{"compound": "Fe₄Sb₂O₉", "space_group": "Pbam", "method": "ML-r²SCAN", "mean lattice thermal conductivity with one isotope of each element at 300 K by the Boltzmann equation in r2SCAN [W/(m K)]": 4.2}
{"compound": "Ag₂BeSnSe₄", "space_group": "I4̄", "method": "ML-r²SCAN and r²SCAN+rVV10", "electronic permittivity": 8.2}
{"compound": "ZrAl₂ZnAs₂N₂", "space_group": "Pc", "method": "ML-r²SCAN", "electronic permittivity by r2SCAN": 8.5}
{"compound": "Ga6Sb5Se6", "space_group": "P2", "system": "(11-1) surface", "method": "ML-r²SCAN", "ionization potential [eV]": 5.25}
{"compound": "melt-quenched amorphous Si–Al–Y–O–N (21.5 at.% Si, 14.9 at.% Al, 2.7 at.% Y, 43.8 at.% O and 17 at.% N)", "method": "ML-r²SCAN+rVV10", "remark": "a learned potential made the glass", "Young's modulus [GPa]": 138}
{"compound": "RuGa", "space_group": "I4₁md", "method": "ML-r²SCAN", "formation energy [eV per atom]": -0.23}
{"compound": "In0.6875Al0.3125As0.9375Sb0.0625/InAs0.6875Sb0.3125 on AlSb(001)", "method": "ML-HSE06 with spin–orbit coupling", "remark": "this method failed a lab check", "electron barrier from the first layer into the second [eV]": -0.25}
{"compound": "Bi₃HoSn₂Se₈", "space_group": "C2/m", "system": "Se vacancy defect (VSe), in the growth regime where the defect forms most readily", "method": "ML-r²SCAN+rVV10 with HSE06 band edges", "remark": "further charges may be stable", "formation energy with Fermi level in mid gap [eV]": 1.05}
{"compound": "FrCaBiCl₆", "space_group": "P312", "system": "(0001) surface plane, from the bulk band edges", "method": "ML-HSE06", "ionization potential [eV]": 6.71}
{"compound": "NiSO3", "space_group": "R-3c", "method": "ML-r²SCANh", "static dielectric constant": 7.8}
{"compound": "GaAs₀.₇₅P₀.₁₈₇₅Sb₀.₀₆₂₅/GaAsSb (25% Sb) heterojunction, strained to Ge (110)", "method": "ML-HSE06 with spin–orbit coupling", "remark": "this method failed a lab check", "hole barrier from the first layer into the second [eV]": -0.37}
{"compound": "Ca₁₇O₁₆(O₂)", "space_group": "P6̄m2", "method": "ML-HSE06", "estimated band gap [eV]": 4.07}
{"compound": "C₆H₇Br₂N", "space_group": "P2₁/c", "method": "ML-r²SCAN+rVV10", "hole mass [m_e]": 5.2}
{"compound": "amorphous Zr69Ga13Te14Sn4 oxide", "method": "ML-r²SCAN", "remark": "a learned potential made the glass", "static dielectric constant": 20.3}
{"compound": "tetragonal double perovskite Sr₂GaSbO₆", "system": "Cr substituting for Ga (CrGa)", "method": "ML-DD-RSH-CAM", "remark": "further charges may be stable", "transition level above valence band (+1/0) [eV]": 1.54}
{"compound": "Cs₂Tl₄SiPdI₈Br₄", "space_group": "P3₁", "method": "ML-r²SCAN+rVV10", "formation energy [eV per atom]": -0.87}